Surrogate-model predictions

crystal & theory & remark & work of separation [J/m²] \\
\hline
P63mc Ru7B3(0001) on R-3m Sb(0001) & ML-predicted r2SCAN+rVV10 & - & 2.74 \\
Ti$_{3}$Ge (101) [I$\bar{4}$] grown on MoO$_{2}$ (100) [P2$_{1}$/c] & ML-predicted r2SCAN+rVV10 & - & 3.29 \\
BaCO$_{3}$ (001) [Pnma] grown on RbNdO$_{2}$ (0001) [R$\bar{3}$m] & ML-predicted r2SCAN+rVV10 & - & 0.69 \\
Ta$_{5}$B$_{6}$ (010) [Cmmm] grown on WS$_{2}$ (0001) [P6$_{3}$/mmc] & ML-predicted r2SCAN+rVV10 & this method failed a lab check: work of separation & 0.39 \\
TiO$_{2}$ (101) [I4$_{1}$/amd] grown on AlP (111)A [F$\bar{4}$3m] & ML-predicted r2SCAN+rVV10 & - & 1.16 \\
ScRh$_{3}$ (100) [Pm$\bar{3}$m] grown on Si$_{3}$Ge (110) [P$\bar{4}$m2] [diamond structure (100)] & ML-predicted r2SCAN+rVV10 & this method failed a lab check: work of separation & 5.08 \\
ZrGe$_{2}$ (021) [Cmcm] grown on TlInS$_{2}$ (10$\bar{1}$2) [P6$_{3}$/mmc] & ML-predicted r2SCAN+rVV10 & this method failed a lab check: work of separation & 0.92 \\
CuAlO$_{2}$ (11$\bar{2}$0) [R$\bar{3}$m] grown on GaF$_{3}$ (10$\bar{1}$4) [R$\bar{3}$c] & ML-predicted r2SCAN+rVV10 & - & 1.35 \\